Machine-learning estimates, not calculations

Calculations on P63/mmc Mg(10-11) on Fm-3m TbAs(100) with estimated r2SCAN+rVV10 yield a work of separation per unit area of 1.2 J/m^2.